Learned estimates of DFT results (not simulated directly)

ML-r2SCAN run on glassy Si₀.₇₅Al₀.₁₉Ta₀.₀₆O₁.₉₄ (remark: a learned potential made the glass) finished: energy of formation = -2.94 eV atom⁻¹
ML-r²SCAN+D3 run on glassy Si₀.₅₈As₀.₄₂ (remark: a learned potential made the glass) finished: energy of formation = -0.29 eV atom⁻¹
ML-r2SCAN run on amorphous Si76Y17V7 oxide (remark: a learned potential made the glass) finished: energy of formation = -3.03 eV atom⁻¹
ML-r²SCAN+D3 run on amorphous Ge18Si5Te69Se8 (remark: a learned potential made the glass) finished: energy of formation = 0.04 eV atom⁻¹
ML-r2SCAN run on glassy silicon tantalum oxynitride (Si₀.₈₆Ta₀.₁₄O₁.₀₃₅N₀.₆₉) (remark: a learned potential made the glass) finished: energy of formation = -2.05 eV atom⁻¹
ML-r2SCAN run on glassy Si₀.₉₁Mg₀.₀₇Y₀.₀₂Ox (remark: a learned potential made the glass) finished: energy of formation = -2.93 eV atom⁻¹
ML-r2SCAN run on glassy Si₀.₄₆Mg₀.₃₇Y₀.₁₇O₁.₅₄ (remark: a learned potential made the glass) finished: energy of formation = -3.10 eV atom⁻¹
ML-r2SCAN run on glassy silicon magnesium lanthanum oxynitride (Si₀.₆₆Mg₀.₂₃La₀.₁₁O₀.₈₉₄N₀.₅₄₈) (remark: a learned potential made the glass) finished: energy of formation = -2.26 eV atom⁻¹
ML-r2SCAN run on amorphous Y42Si38Ti20 oxide (remark: a learned potential made the glass) finished: energy of formation = -3.34 eV atom⁻¹
ML-r2SCAN run on glassy silicon aluminum strontium oxynitride (Si₀.₅₉Al₀.₂₆Sr₀.₁₅O₁.₅₉₄N₀.₀₈₄) (remark: a learned potential made the glass) finished: energy of formation = -2.94 eV atom⁻¹
ML-r2SCAN run on amorphous Si48Y42Sr10 oxide (remark: a learned potential made the glass) finished: energy of formation = -3.37 eV atom⁻¹
ML-r²SCAN+D3 run on glassy Se₀.₅₃Sb₀.₂₃Ge₀.₁₅Si₀.₀₉ (remark: a learned potential made the glass) finished: energy of formation = -0.17 eV atom⁻¹
ML-r2SCAN run on glassy Mg₀.₅₇Si₀.₂₄Sr₀.₁₉O₁.₂₄ (remark: a learned potential made the glass) finished: energy of formation = -2.99 eV atom⁻¹
ML-r²SCAN+D3 run on glassy As₀.₃Ge₀.₃Te₀.₂₃Se₀.₀₉Ga₀.₀₈ (remark: a learned potential made the glass) finished: energy of formation = -0.01 eV atom⁻¹
ML-r²SCAN+D3 run on glassy Si₀.₄₈Te₀.₃₂Ge₀.₂ (remark: a learned potential made the glass) finished: energy of formation = 0.00 eV atom⁻¹
ML-r2SCAN run on glassy Si₀.₄₇La₀.₃Al₀.₂₃O₁.₇₃ (remark: a learned potential made the glass) finished: energy of formation = -3.23 eV atom⁻¹